Compound & Functional & Remark & n-type SBH [eV] \\
\hline
TiTe2(0001)/hexagonal GaN(10-10) interface & ML-r²SCAN+rVV10 with HSE06 band edges & this method failed a lab check & 1.8 \\